Learned estimates of DFT results for real and hypothetical materials (not simulated directly).

tetragonal BeGe₂Si₃As₂ in P4̄m2, temperature: 300 by ML-DFT (r2SCAN) => isotropic average of the lattice thermal conductivity tensor at 300 K without isotopic disorder (phonon Boltzmann equation, r2SCAN meta-GGA) 103 W m⁻¹ K⁻¹
triclinic Ba₇Mg₄V₄O₂₁ in P1̄ by ML-DFT (r2SCAN) => isotropic average of the lattice thermal conductivity tensor at 300 K without isotopic disorder (phonon Boltzmann equation, r2SCAN meta-GGA) 1.6 W m⁻¹ K⁻¹
cubic BaLiAs₅PdS₉ in F4̄3m by ML-DFT (r2SCAN) => isotropic average of the lattice thermal conductivity tensor at 300 K without isotopic disorder (phonon Boltzmann equation, r2SCAN meta-GGA) 0.6 W m⁻¹ K⁻¹
orthorhombic AlRhZrO₅ in Pbca, at 300 K by ML-DFT (r2SCAN) => phonon thermal conductivity of the isotopically pure crystal 10 W m⁻¹ K⁻¹
tetragonal gold(I) sulfide (Au₂S) in P4₃2₁2 by ML-r2SCAN+rVV10 => isotropic average of the lattice thermal conductivity tensor at 300 K without isotopic disorder (phonon Boltzmann equation, r2SCAN meta-GGA) 1.3 W m⁻¹ K⁻¹
orthorhombic RbY₂AlS₇ in Pca2₁, at 300 K by ML-r2SCAN+rVV10 => phonon thermal conductivity of the isotopically pure crystal 1.1 W m⁻¹ K⁻¹
triclinic Na₂ZrSi₂O₇ in P1̄, at 300 K by ML-DFT (r2SCAN) => phonon thermal conductivity of the isotopically pure crystal 1.9 W m⁻¹ K⁻¹
monoclinic K₂CdGeBi₃S₁₀ in P2₁, at 300 K by ML-r2SCAN+rVV10 => phonon thermal conductivity of the isotopically pure crystal 0.5 W m⁻¹ K⁻¹
CsAsP2O7 in C2, at 300 K by ML-DFT (r2SCAN) => phonon thermal conductivity of the isotopically pure crystal 0.9 W m⁻¹ K⁻¹
cubic KCaHfNbO₆ in F4̄3m, temperature: 300 by ML-DFT (r2SCAN) => isotropic average of the lattice thermal conductivity tensor at 300 K without isotopic disorder (phonon Boltzmann equation, r2SCAN meta-GGA) 4 W m⁻¹ K⁻¹
monoclinic AlInGaSb₃ in P2₁/c by ML-r2SCAN+rVV10 => isotropic average of the lattice thermal conductivity tensor at 300 K without isotopic disorder (phonon Boltzmann equation, r2SCAN meta-GGA) 10 W m⁻¹ K⁻¹
monoclinic Ca₂Nd₆Te₆O₉ in C2, at 300 K by ML-DFT (r2SCAN) => phonon thermal conductivity of the isotopically pure crystal 2.1 W m⁻¹ K⁻¹
BaAs2N4 in Cc, at 300 K by ML-DFT (r2SCAN) => phonon thermal conductivity of the isotopically pure crystal 3 W m⁻¹ K⁻¹
tetragonal Ag₂AlBS₄ in I4̄ by ML-r2SCAN+rVV10 => isotropic average of the lattice thermal conductivity tensor at 300 K without isotopic disorder (phonon Boltzmann equation, r2SCAN meta-GGA) 1.1 W m⁻¹ K⁻¹
ZnSn(AsO4)2 in C2/m, at 300 K by ML-DFT (r2SCAN) => phonon thermal conductivity of the isotopically pure crystal 4 W m⁻¹ K⁻¹
Sr2GaSe3F in P4/nmm by ML-DFT (r2SCAN) => isotropic average of the lattice thermal conductivity tensor at 300 K without isotopic disorder (phonon Boltzmann equation, r2SCAN meta-GGA) 2.5 W m⁻¹ K⁻¹
triclinic Hf₂Ti₇MnO₂₀ in P1̄ by ML-DFT (r2SCAN) => isotropic average of the lattice thermal conductivity tensor at 300 K without isotopic disorder (phonon Boltzmann equation, r2SCAN meta-GGA) 4 W m⁻¹ K⁻¹
Zr(CN2)2 in Pbcn by ML-DFT (r2SCAN) => isotropic average of the lattice thermal conductivity tensor at 300 K without isotopic disorder (phonon Boltzmann equation, r2SCAN meta-GGA) 2.0 W m⁻¹ K⁻¹
monoclinic lithium orthoniobate (Li₃NbO₄) in P2/c, at 300 K by ML-DFT (r2SCAN) => phonon thermal conductivity of the isotopically pure crystal 3.1 W m⁻¹ K⁻¹
Ba4Ce3O9(O2) in P-1 by ML-DFT (r2SCAN) => isotropic average of the lattice thermal conductivity tensor at 300 K without isotopic disorder (phonon Boltzmann equation, r2SCAN meta-GGA) 1.3 W m⁻¹ K⁻¹
Tl3MgCl5 in Pnna, at 300 K by ML-r2SCAN+rVV10 => phonon thermal conductivity of the isotopically pure crystal 0.3 W m⁻¹ K⁻¹
K2FeGeSe4 in I-42m, at 300 K by ML-DFT (r2SCAN) => phonon thermal conductivity of the isotopically pure crystal 1.5 W m⁻¹ K⁻¹
monoclinic PrZrO₂N in P2₁/c by ML-DFT (r2SCAN) => isotropic average of the lattice thermal conductivity tensor at 300 K without isotopic disorder (phonon Boltzmann equation, r2SCAN meta-GGA) 4 W m⁻¹ K⁻¹
AgSnNbS6 in C2/c, at 300 K by ML-DFT (r2SCAN) => phonon thermal conductivity of the isotopically pure crystal 1.7 W m⁻¹ K⁻¹
orthorhombic Cs₂Te₅ in Cmcm, at 300 K by ML-r2SCAN+rVV10 => phonon thermal conductivity of the isotopically pure crystal 0.5 W m⁻¹ K⁻¹
monoclinic ScCdPo₂I in C2/m, at 300 K by ML-r2SCAN+rVV10 => phonon thermal conductivity of the isotopically pure crystal 0.8 W m⁻¹ K⁻¹
triclinic GeSeS in P1̄, at 300 K by ML-DFT (r2SCAN) => phonon thermal conductivity of the isotopically pure crystal 2.9 W m⁻¹ K⁻¹
trigonal Li₆HfTi₂N₆ in P3̄, at 300 K by ML-DFT (r2SCAN) => phonon thermal conductivity of the isotopically pure crystal 6 W m⁻¹ K⁻¹
Sr2Ge3O8 in C2/m, at 300 K by ML-DFT (r2SCAN) => phonon thermal conductivity of the isotopically pure crystal 5 W m⁻¹ K⁻¹
monoclinic CdCl₂·H₂O in C2/m by ML-DFT (r2SCAN) => isotropic average of the lattice thermal conductivity tensor at 300 K without isotopic disorder (phonon Boltzmann equation, r2SCAN meta-GGA) 1.7 W m⁻¹ K⁻¹
orthorhombic Sb(CaO₃)Cl in P2₁2₁2₁, at 300 K by ML-DFT (r2SCAN) => phonon thermal conductivity of the isotopically pure crystal 1.9 W m⁻¹ K⁻¹
tetragonal LiAl₃Sb₂Se₂ in P4̄m2, temperature: 300 by ML-r2SCAN+rVV10 => isotropic average of the lattice thermal conductivity tensor at 300 K without isotopic disorder (phonon Boltzmann equation, r2SCAN meta-GGA) 17 W m⁻¹ K⁻¹